At the ML-r2SCAN meta-GGA level, Np₄V₃ZnC₆ [Pm, no. 6] shows a magnetisation of 0.015 T.

At the ML-r2SCAN meta-GGA level, Ag₂TiSeO₆ [R3̄, no. 148] shows a hole mass (along c) of 3.3 m_e.

According to ML-r²SCAN + SOC, C₂OF₆ [C2, no. 5] has a conduction spin splitting of 0.0 meV.

According to ML-r2SCAN meta-GGA, SrAgF₃(001) surface [Pnma, no. 62] has a filled surface states above valence top of 0.144 eV.

According to ML-r²SCAN + SOC, Fr₃CrH₆ [Fm3̄m, no. 225] has a r2SCAN gap with the coupling of 2.92 eV.

According to ML-r2SCAN meta-GGA, Ca₂(PO₃)(OH)₃ [P6̄2m, no. 189] has a total infrared intensity of 7900 km/mol.

According to ML-r²SCAN+rVV10, ScIn₈SbS₄N₂ [Fmmm, no. 69] has an interband ε2 (1 eV) of 15.0.

According to ML-r2SCAN meta-GGA, NaCr₆Ga₃Te₁₃ [I4₁md, no. 109] has a lead of parallel spins over the best other order of 11 meV per magnetic atom.

According to ML-r²SCAN+rVV10 with HSE06 band edges, orthorhombic Sb₂Se₃(100) deposited on cubic BaSnO₃(100) has a conduction offset (film less substrate) of 0.49 eV.

At the ML-r2SCAN meta-GGA level, Y₂HfGe₂₁ [Pcca, no. 54] shows a Debye temperature of 341 K.

At the ML-r2SCAN meta-GGA level, Ba₄N₃Ga [Pmm2, no. 25] shows an absorption of a small sphere in water (700 to 1350 nm) of 6.33 μm²/μm³.

At the ML-r2SCAN meta-GGA level, Fe₁₁In [I4₁/amd, no. 141] shows an absorption of a small sphere in water (700 to 1350 nm) of 5.31 μm²/μm³.

According to ML-r2SCAN meta-GGA, La₃Ni₄Si₂ [C2/m, no. 12] has a resistivity times mean free path along best axis of 14.6 ×10⁻¹⁶ Ω m².

According to ML-r²SCAN+rVV10, RbSr₆PuSb₄Se₂₀ [Pmn2₁, no. 31] has an elastic constant (C12) of 22 GPa.

At the ML-r²SCAN+rVV10 level, PdPtS4 [Immm] shows a gap slope with pressure of -160 meV/GPa.

According to ML-r2SCAN meta-GGA, Ba₃P₂F₄ [P4/mmm, no. 123] has a cohesive energy of 4.94 eV/atom.